zinc tungsten fluoride (ZnWF6) in R-3, No. 148
functional: ML-HSE
estimated energy gap: 2.10 eV

glassy Si0.22Te0.29S0.49
functional: an ML model of a learned potential
mass per unit volume: 2.96 g/cm^3